Neither calculated nor measured, every value below is a machine-learned model's estimate of what the named method would find. Some random noise has been added.

The relaxed separation work that ML-r2SCAN+rVV10 assigns to the Ni(111)/rutile-type RuO2(100) stack with S at a coverage of 0.18 ML between the layers (remark: this method has passed no lab check, and failed one on pairs that react) is about 1.3 J/m².
Here the interfacial work of separation (both surfaces relaxed, impurity retained by the one that binds it more strongly) for rock salt-type VC(001) covered first with 9.3 atoms of C per square nanometre and then with Au(111) (remark: not checked against measurements) is given by ML-r2SCAN as 0.5 J/m2.
The entry for the Ag(111)-on-rutile-type GeO2(101) interface carrying O at a coverage of 1 ML (remark: not checked against measurements) records the ML-r2SCAN relaxed separation work (lower of the values for leaving the impurity on the film or on the substrate) as 0.6 J/m².
The short answer is that the ML-r2SCAN relaxed work of adhesion for Pd(111) on tetragonal zirconia-type HfO2(101) with 1.3e15 S atoms per square centimetre between them (remark: not checked against measurements) is 0.06 J/m².
Turning to Ag(111) on TaN-ended ε-Fe2N-type Ta2N(11-21) with an amount of S equivalent to 1/2 ML trapped beneath the film (remark: this method has passed no lab check, and failed one on pairs that react), the ML-r2SCAN+rVV10 interfacial work of separation amounts to 0.7 J/m2.
This section concerns the Au(111)/B-type pentoxide-type Nb2O5(111) junction incorporating 7.9 atoms/nm² of B (remark: not checked against measurements), whose work of separation (relaxed, with the impurity staying on whichever surface gives the lower energy) in ML-r2SCAN is about 1.0 J/m2.
For reference, the ML-r2SCAN+rVV10 relaxed separation work (lower of the values for leaving the impurity on the film or on the substrate) for a film of Cr(110) on anti-CdI2-type Ta2C(01-12) with 3/4 ML of F at the interface (remark: this method has passed no lab check, and failed one on pairs that react) is 0.95 J/m2.
Note that the ML-r2SCAN interfacial work of separation for baddeleyite-type ZrO2(-111) covered first with Cr at a coverage of 0.74 ML and then with Re(0001) (remark: not checked against measurements) is 2.0 J/m².
ML-r2SCAN+rVV10 predicts the relaxed work of separation (cost per unit area of detaching the film, with the impurity on the more favourable face) for the Ni(001)-on-Mg-ended KMgF3(001) (cubic perovskite structure) interface carrying Cl at 0.46 monolayer coverage (remark: this method failed a lab check: a work of adhesion's change between two substrates) to be 0.5 J/m².
Next is Nb(110) on TiAl-ended Ti3AlN(111) (antiperovskite structure) with 1.4e15 atoms/cm² of N trapped beneath the film (remark: this method has passed no lab check, and failed one on pairs that react), where ML-r2SCAN+rVV10 puts the work of separation at about 4.2 J/m².
Estimated separation energy per unit area (after relaxation, impurity kept on the side that minimizes the energy) for the Cu(111)/Sc-ended ScB2(0001) (aluminium diboride structure) interface with 2.6e14 atoms/cm² of Mn (remark: this method has passed no lab check, and failed one on pairs that react) (ML-r2SCAN+rVV10): 3.6 J/m².
ML-r2SCAN+rVV10 relaxed work of separation (impurity left on the energetically preferred surface) for the W(110)/Al2SiO5(001) (andalusite structure) stack with 3.3e14 atoms/cm² of P between the layers (remark: this method failed a lab check: a work of adhesion's change between two substrates): about 1.3 J/m2.
In the ML-r2SCAN+rVV10 description of the Mg(0001)/Mo2C(111) (ζ-Fe2N structure) boundary decorated with O at a dose of 8.2e14 cm^-2 (remark: this method has passed no lab check, and failed one on pairs that react), the relaxed work of separation is 2.0 J/m2.
